ML estimates for materials that may not exist (not first-principles results):

With ML-HSEsol, we obtain for Sc16InGe7Se32 (#215) an estimated bandgap of 0.00 eV.

Calculations on the (201) surface plane of Ba-Ir-Al compound Ba2Ir2Al (#15) with ML-r2SCAN meta-GGA yield a surface formation energy of 0.68 J m⁻².

With ML-r2SCAN meta-GGA, we obtain for a neutral germanium vacancy in barium iridium germanide BaIrGe (#187) (Ge-rich regime) a defect formation energy of 2.40 eV.

With ML-r²SCAN+rVV10, we obtain for the calcium tin chloride Ca5SnCl12 (#12) a mh* of 5.3 m₀.

Calculations on amorphous Ag0.16Ge0.15Si0.31Se0.38 with ML-r²SCAN+rVV10 (remark: a learned potential made the glass) yield a ρ of 4.79 g/cm3.

Calculations on a neutral molybdenum vacancy in Zr-Mo-Rh compound ZrMoRh2 (#63) (Mo-rich regime) with ML-r2SCAN meta-GGA yield a defect formation energy of 1.98 eV.

Calculations on a-SiO2/(Lu,Y)Ox/a-HfO2 (interlayer with Lu:Y = 50:50 and 3.6×10¹⁴ cations cm⁻²) with ML-r2SCAN meta-GGA (remark: a learned potential made the glass; this method failed a lab check; the HfO2 is largely crystalline) yield a threshold voltage shift of -0.312 V.

With ML-r2SCAN meta-GGA, we obtain for ScPd2Ga on InP(001) an interfacial energy γ of 0.23 J m⁻².